Approximate values from a learned model.

ML-r²SCAN run on TiAl contact on GaAs (110) finished: interface energy per unit area = 0.41 J/m²
ML-r²SCAN run on VPt₃ contact on GaN (000-1) finished: interface energy per unit area = 1.30 J/m²